Estimates, from a fitted model

For each compound: ML-estimated rigidity modulus [gigapascals]; ML-estimated fusion temperature [K]
ZnAgP: 37 1155
MnPdNi2: 70 1579
SnSiMo: 120 1830
ErCl3O9: 14 546
NaCdCl3: 10 697
Ti3Si0.35Ge0.65C2: 130 2463